Estimated by a model fitted to DFT

Formula & Space group & System & Functional & Result \\
\hline
InGaZnO4 & P2/m & Be on Zn's site next to Te on O's site, an ordered alloy & estimated hybrid DFT (HSE06) & binding energy of the complex (positive = bound) for (Be$_{\mathrm{Zn}}$-Te$_{\mathrm{O}}$)$^{••}$ formed from Be$_{\mathrm{Zn}}^{×}$ + Te$_{\mathrm{O}}^{••}$ 1.03 eV \\
carbon & Fd-3m & complex formed by a substitutional N atom and interstitial Cl & surrogate hybrid DFT (HSE06) & binding energy of the complex (positive = bound) for (N$_{\mathrm{C}}$-Cl$_{\mathrm{i}}$)$^{••}$ formed from N$_{\mathrm{C}}^{•}$ + Cl$_{\mathrm{i}}^{•}$ -0.22 eV \\
CuAu-type InGaAs$_{2}$ & - & complex formed by substitutional Al on the In site and substitutional Cu on the Ga site, ordered alloy & estimated hybrid DFT (HSE06) & binding energy of the complex (positive = bound) for (Al$_{\mathrm{In}}$-Cu$_{\mathrm{Ga}}$)$^{×}$ formed from Al$_{\mathrm{In}}^{×}$ + Cu$_{\mathrm{Ga}}^{×}$ 0.01 eV \\
C-type scandium oxide & - & complex formed by substitutional F on the O site and substitutional S on the O site & ML-predicted hybrid DFT (HSE06) & binding energy of the complex (positive = bound) for neutral defects 0.31 eV \\
molybdenite (molybdenum disulfide) & P6$_{3}$/mmc & complex formed by substitutional Mg on the Mo site and substitutional O on the S site & ML-hybrid DFT (HSE06) & binding energy of the complex (positive = bound) for (Mg$_{\mathrm{Mo}}$-O$_{\mathrm{S}}$)′′′ formed from Mg$_{\mathrm{Mo}}$′′′ + O$_{\mathrm{S}}^{×}$ 0.49 eV \\
o-hafnium oxide & Pca2$_{1}$ & complex formed by substitutional Sr on the Hf site and interstitial Co & ML-predicted hybrid DFT (HSE06) & binding energy of the complex (positive = bound) for (Sr$_{\mathrm{Hf}}$-Co$_{\mathrm{i}}$)′′′ formed from Sr$_{\mathrm{Hf}}$′′ + Co$_{\mathrm{i}}$′ 0.23 eV \\
monoclinic gallium oxide & - & complex formed by substitutional Cu on the Ga site and substitutional S on the O site & estimated hybrid DFT (HSE06) & binding energy of the complex (positive = bound) for (Cu$_{\mathrm{Ga}}$-S$_{\mathrm{O}}$)$^{••••}$ formed from Cu$_{\mathrm{Ga}}^{×}$ + S$_{\mathrm{O}}^{••••}$ 3.2 eV \\
α-alumina & R-3c & complex formed by substitutional Be on the Al site and interstitial Cu & surrogate hybrid DFT (HSE06) & binding energy of the complex (positive = bound) for (Be$_{\mathrm{Al}}$-Cu$_{\mathrm{i}}$)$^{••}$ formed from Be$_{\mathrm{Al}}^{×}$ + Cu$_{\mathrm{i}}^{••}$ 1.74 eV \\
HfZrO4 & Pc & C on Zr's site next to interstitial Fe, an ordered alloy & estimated hybrid DFT (HSE06) & binding energy of the complex (positive = bound) for (C$_{\mathrm{Zr}}$-Fe$_{\mathrm{i}}$)$^{×}$ formed from C$_{\mathrm{Zr}}^{×}$ + Fe$_{\mathrm{i}}^{×}$ 1.77 eV \\
hexagonal La2O3 & P-3m1 & In on La's site next to interstitial H & surrogate hybrid DFT (HSE06) & binding energy of the complex (positive = bound) for (In$_{\mathrm{La}}$-H$_{\mathrm{i}}$)′′′ formed from In$_{\mathrm{La}}$′′ + H$_{\mathrm{i}}$′ 0.02 eV \\
3C-silicon carbide & - & complex formed by substitutional Cl on the C site and a C monovacancy & ML-hybrid DFT (HSE06) & binding energy of the complex (positive = bound) for (Cl$_{\mathrm{C}}$-V$_{\mathrm{C}}$)$^{••••}$ formed from Cl$_{\mathrm{C}}^{••}$ + V$_{\mathrm{C}}^{••}$ -0.67 eV \\
alpha-gallium nitride & - & complex formed by substitutional Al on the Ga site and substitutional W on the Ga site & estimated hybrid DFT (HSE06) & binding energy of the complex (positive = bound) for Fermi energy at the conduction band edge -0.01 eV \\